# Learned estimates of DFT results for possibly hypothetical materials (not calculations)

We ran ML-r2SCAN+rVV10 with HSE06 band edges on Fe_Co in Ba1 Co2 Ge1 Se4 (space group P-3m1, no. 164) (growth conditions giving the lowest defect formation energy) (remark: further charges may be stable) and found that its midgap formation energy is 0.40 eV.

We ran ML-r2SCAN with HSE06 band edges on Ca5Ag3/Ge(111) (remark: this method failed a lab check) and found that its ΦBn is 0.47 eV.

We ran ML-r2SCAN+rVV10 on amorphous 78SnO2–18.3Ga2O3–3.7In2O3 (mol%) (remark: a learned potential made the glass) and found that its formation energy is -1.81 eV per atom.

When Ag1 As1 Be4 O7 (space group P63mc, no. 186) is calculated with ML-DFT (r2SCAN), the bulk modulus K is 212 GPa.

We ran ML-r2SCAN+rVV10 on Al1 Ga4 Sr4 (space group P-3m1, no. 164) and found that its plasma energy is 2.43 eV.

When the (110) As2 Sn1 Sr1 surface (space group I4/mcm, no. 140) is calculated with ML-DFT (r2SCAN), the ionization potential is 2.64 eV.

We ran ML-DFT (r2SCAN) on Am1 Ge3 Nb3 O18 Y2 (space group P63/m, no. 176) and found that its ε∞ (r2SCAN) is 4.23.

When amorphous 52TeO2–48SiO2 (mol%) is calculated with ML-r2SCAN with HSE06's shift (remark: a learned potential made the glass; this method failed a lab check), the estimated E_Tauc is 3.77 eV.